Machine-learning estimates, not calculations

## I4/mmm In(001) on P-421c Pd4S(100)
ML-r2SCAN+rVV10 results
work of separation per unit area: 2.96 J m⁻²